ML-r2SCAN+U gives AlLi4Se8 [C2/m] (at 300 K) an isotopically pure κph of 1.4 W/m·K.